# Predictions of a model fitted to DFT (not first-principles results)

Sn2Os2Ru2TaY (P-4m2) / ML-r2SCAN meta-GGA / shear modulus 109 GPa
Sc2N (P-3m1), (0001) surface / ML-r²SCAN+rVV10 / surface energy 1.49 J/m²
Pt8Si2P (P1), (01-1) facet / ML-RPBE / adsorption energy of N by RPBE 0.47 eV
V3Si contact on Cd2SeTe(001) / ML-r2SCAN meta-GGA / interface energy 0.89 J/m²
amorphous Zr13Te37Se50 / ML-r²SCAN+rVV10 (remark: a learned potential made the glass) / density 5.07 g/cm³
amorphous Sb69Sc31 oxynitride with 23% N / an ML model of a learned potential / density 4.87 g/cm³
Zn2CoMn (I4/mmm), (110) facet / ML-r2SCAN meta-GGA / work function 4.35 eV
Sc2S3 (Fddd), Sc vacancy diffusion, ion charge: 3, path: the easiest / ML-r²SCAN on a learned potential's paths / migration barrier 1.23 eV
a-B2O3–SiO2–CaO (56.2 mol% B2O3, 31.2 mol% SiO2, 12.5 mol% CaO) / ML-r²SCAN+rVV10 (remark: a learned potential made the glass) / density 2.10 g/cm³
Na5Pu3O12 (Ima2) / ML-r²SCAN+U / estimated band gap 1.02 eV
Mn2Sc3AgY3 (P-62m) / ML-r2SCAN meta-GGA / estimated band gap 0.00 eV
SnCdCu2S4 (I-42m), In_Cd / ML-DD-RSH-CAM (remark: further charges may be stable) / transition level above valence band (+1/0) 1.55 eV
S in Al at 550 K / ML-r2SCAN meta-GGA / free energy of segregation to grain boundaries -1.06 eV
Pnnm NiSb2(101) on Fm-3m Co2MnSi(111) / ML-r²SCAN+rVV10 (remark: this method failed a lab check) / work of separation 3.05 J/m²
Zn0.3125Cd0.6875Se/GaP0.0625Sb0.9375 grown on InP(001) / ML-HSE06 + SOC (remark: this method failed a lab check) / electron barrier from the first layer into the second 0.73 eV
MnNb2B2 (P4/mbm) / ML-DFT (PBEsol) / bulk modulus 279 GPa